ML estimates for known or invented materials:

formula  theory  remark  per-atom formation energy [eV atom⁻¹]
non-crystalline Si0.85Sc0.15O1.925  ML-DFT (r2SCAN)  a learned potential made the glass  -3.00
amorphous Si85Ti11Sc4 oxynitride with 20% N  ML-DFT (r2SCAN)  a learned potential made the glass  -2.52
non-crystalline As12Ga3Ge10S64Se11  ML-r2SCAN+D3  a learned potential made the glass  -0.10
non-crystalline S14Se76Si10  ML-r2SCAN+D3  a learned potential made the glass  -0.07
non-crystalline Ge10Sb18Se57Te15  ML-r2SCAN+D3  a learned potential made the glass  -0.10
amorphous Ga72La28 oxide  ML-DFT (r2SCAN)  a learned potential made the glass  -2.64
non-crystalline Si0.7La0.21Ti0.09O1.895  ML-DFT (r2SCAN)  a learned potential made the glass  -3.11
non-crystalline As35Se45Te20  ML-r2SCAN+D3  a learned potential made the glass  0.02
non-crystalline SiAlTaOxNy (Si:Al:Ta = 55:31:14, O:N = 79:21)  ML-DFT (r2SCAN)  a learned potential made the glass  -2.51
non-crystalline Ga7Ge12Se73Si8  ML-r2SCAN+D3  a learned potential made the glass  -0.24
amorphous Si71Sr23Ti6 oxynitride with 37% N  ML-DFT (r2SCAN)  a learned potential made the glass  -2.30
non-crystalline Sc0.37Si0.29Y0.18La0.16O1.645  ML-DFT (r2SCAN)  a learned potential made the glass  -3.47
non-crystalline As7S86Sb7  ML-r2SCAN+D3  a learned potential made the glass  0.02
non-crystalline As12Ga14Sb34Te40  ML-r2SCAN+D3  a learned potential made the glass  -0.07
amorphous As87Ti13 oxynitride with 26% N  ML-DFT (r2SCAN)  a learned potential made the glass  -1.54
amorphous Si42Ta31Sr27 oxynitride with 7% N  ML-DFT (r2SCAN)  a learned potential made the glass  -2.93